1. ScCu contact on ZnO(000-1): ML-r2SCAN with HSE06 band edges (remark: this method failed a lab check) electron barrier -0.18 eV
2. Ca2In contact on SiGe(110): ML-r2SCAN with HSE06 band edges (remark: this method failed a lab check) electron barrier 0.67 eV
3. NiP contact on Si(001), with Mg segregated at the interface: ML-r2SCAN with HSE06 band edges (remark: this method failed a lab check) electron barrier 0.45 eV
4. NbS on AlGaSb2(001): ML-r2SCAN with HSE06 band edges (remark: this method failed a lab check) electron barrier 0.62 eV
5. Au3In on AlGaN2(000-1): ML-r2SCAN with HSE06 band edges (remark: this method failed a lab check) electron barrier 2.89 eV
6. YIn3 contact on AlAs(110): ML-r2SCAN with HSE06 band edges (remark: this method failed a lab check) electron barrier 0.79 eV
7. Cu2As on Si(001), with segregated Pd: ML-r2SCAN with HSE06 band edges (remark: this method failed a lab check) electron barrier 0.52 eV
8. MgAg contact on AlGaN2(10-10): ML-r2SCAN with HSE06 band edges (remark: this method failed a lab check) electron barrier 2.07 eV